Estimated by a model fitted to DFT

estimated r²SCAN+rVV10 predicts that cubic LaSn3(100) on NaCl-type LiI(100) (remark: this method failed a lab check: work of separation) has a W_sep of 0.45 J/m^2.

estimated r²SCAN+rVV10 gives monoclinic CuAl(001) on CsCl-type HoMg(100) a W_sep of 3.19 J/m^2.

estimated r²SCAN+rVV10 predicts that I4/mmm Ca4P2O(001) on Pm-3m RbCaF3(100) has a W_sep of 1.14 J/m^2.

estimated r²SCAN+rVV10 predicts that cubic TiC(100) on cubic NiMnSb(100) has a W_sep of 3.03 J/m^2.

estimated r²SCAN+rVV10 gives cubic Ta3Al2C(110) on cubic SrCl2(110) (remark: this method failed a lab check: work of separation) a W_sep of 0.9 J/m^2.

estimated r²SCAN+rVV10 gives CsCl-type PrMg(100) on orthorhombic IrGe(011) a W_sep of 3.42 J/m^2.

estimated r²SCAN+rVV10 predicts that Cmcm ScGe(001) on P-6m2 WN(10-10) has a W_sep of 1.79 J/m^2.

estimated r²SCAN+rVV10 predicts that rhombohedral RbHoO2(10-14) on layered hexagonal MgMoN2(10-10) has a W_sep of 1 J/m^2.

estimated r²SCAN+rVV10 predicts that Pm-3m MgAu(110) on Pbcn BiVO4(010) (remark: this method failed a lab check: work of separation) has a W_sep of 1.11 J/m^2.

estimated r²SCAN+rVV10 predicts that Fm-3m Co(110) on Pnma PtGe(001) has a W_sep of 3.14 J/m^2.

estimated r²SCAN+rVV10 predicts that Pm-3m VRh3(100) on P42/nmc HfO2(100) (remark: this method failed a lab check: work of separation) has a W_sep of 2.23 J/m^2.

estimated r²SCAN+rVV10 predicts that hexagonal ScB2(11-20) on tetragonal CrO2(101) has a W_sep of 3.76 J/m^2.

estimated r²SCAN+rVV10 gives orthorhombic Nb2C(201) on cubic Si(110) (remark: this method failed a lab check: work of separation) a W_sep of 3.56 J/m^2.

estimated r²SCAN+rVV10 gives tetragonal WSi2(001) on trirutile MgSb2O6(100) (remark: this method failed a lab check: work of separation) a W_sep of 2.83 J/m^2.

estimated r²SCAN+rVV10 predicts that hexagonal Be(0001) on hexagonal perovskite Ba5Ta4O15(0001) (remark: this method failed a lab check: work of separation) has a W_sep of 0.45 J/m^2.

estimated r²SCAN+rVV10 gives Pb(111) deposited on lithium metasilicate-structured Li2SiO3(100) (remark: this method failed a lab check: a work of adhesion's change between two substrates) a W_sep of 0.28 J/m^2.

estimated r²SCAN+rVV10 gives I4/mmm BaO2(001) on Fm-3m PbS(100) a W_sep of 0.41 J/m^2.

estimated r²SCAN+rVV10 gives cubic VN(100) on hexagonal TaSi2(10-10) a W_sep of 2.25 J/m^2.

estimated r²SCAN+rVV10 gives B2 ThTe(110) on trigonal PtSe2(0001) a W_sep of 1.32 J/m^2.

estimated r²SCAN+rVV10 gives tetragonal TiAl(001) on orthorhombic RbO(013) (remark: this method failed a lab check: work of separation) a W_sep of 0.39 J/m^2.

estimated r²SCAN+rVV10 predicts that tetragonal Zr2Ni(110) on t-HfO2(100) (remark: this method failed a lab check: work of separation) has a W_sep of 2.28 J/m^2.

estimated r²SCAN+rVV10 gives trigonal Co2AlSi2(11-20) on face-centered cubic Pt(111) a W_sep of 4.25 J/m^2.

estimated r²SCAN+rVV10 predicts that Im-3m W(100) on P63/mmc Pm(0001) has a W_sep of 3.56 J/m^2.

estimated r²SCAN+rVV10 predicts that Aem2 Ta3S2(010) on P-4m2 Ga2AsP(112) [zincblende (110)] (remark: this method failed a lab check: work of separation) has a W_sep of 0.29 J/m^2.